These notes report only estimates from a machine-learned model of what the named methods would give, not calculations or measurements. Some random noise has been added.

The entry for the Cu(111)/CrB-type VB(101) interface after the addition of 1.0e15 atoms/cm² of zirconium (remark: not checked against measurements) records the ML-predicted r²SCAN relaxed separation work as about 2.8 J/m^2.
Note that the ML-predicted r²SCAN+rVV10 work of separation for N-terminated ε-Fe2N-type Ta₂N(1̄21̄1) covered first with 0.17 ML of manganese and then with TiN(001) (remark: this method has passed no lab check, and failed one on pairs that react) is about 2.4 J/m^2.
The ML-predicted r²SCAN number for the impurity-modified work of separation of the Bi(0001)/Ta-terminated 211 MAX-type Ta₂AlC(0001) interface after the addition of a sheet density of 6.5e14 phosphorus atoms per cm² (remark: not checked against measurements) is 0.26 J/m^2.
ML-predicted r²SCAN+rVV10 puts the relaxed work of separation for a layer of V(110) on a substrate of Hf-terminated orthorhombic perovskite-type SrHfO₃(101) with 0.71 ML of aluminum sandwiched between them (remark: this method failed a lab check: a work of adhesion's change between two substrates) at 1.2 J/m^2.
Checked the ML-predicted r²SCAN work of separation (relaxed separated slabs minus the joined interface, per unit area, with the impurity on its preferred side) for the Al(111)/Ti-terminated Mn5Si3-type Ti₅Si₃(0001) junction incorporating boron at a dose of 4.2e14 cm^-2 (remark: not checked against measurements) and got about 2.4 J/m^2.
The ML-predicted r²SCAN+rVV10 functional places the work of separation (relaxed separated slabs minus the joined interface, per unit area, with the impurity on its preferred side) for the Bi(0001)/Mo-terminated cubic perovskite-type SrMoO₃(001) interface after the addition of 10.0 atoms of chlorine per square nanometre (remark: this method has passed no lab check, and failed one on pairs that react) at 1.3 J/m^2.
The work of adhesion (energy per area to part the interface into relaxed surfaces, leaving the impurity where the energy is lower) for Pt(001) in contact with SiO₂(101) (α-cristobalite type) across an interface containing 1.4e15 hydrogen atoms per square centimetre (remark: not checked against measurements), according to ML-predicted r²SCAN, is about 0.09 J/m^2.
ML-predicted r²SCAN predicts the impurity-modified work of separation for a film of Ir(001) on bismite-type Bi₂O₃(010) with 2.5 atoms of fluorine per square nanometre at the interface (remark: not checked against measurements) to be 0.7 J/m^2.
As for Fe2P-type Pd₂Si(101̄1) coated with Cu(111), with carbon impurities at 9.4e14 cm⁻² at the boundary (remark: this method has passed no lab check, and failed one on pairs that react), the relaxed adhesion energy (work per area to split the interface, minimized over which surface keeps the impurity) with ML-predicted r²SCAN+rVV10 comes out at 1.5 J/m^2.
The work of adhesion (energy per area to part the interface into relaxed surfaces, leaving the impurity where the energy is lower) that ML-predicted r²SCAN assigns to Ni(001) deposited over an amount of titanium equivalent to 0.67 ML on Ta-terminated TaN(0001) (ε-TaN type) (remark: not checked against measurements) is about 4.75 J/m^2.
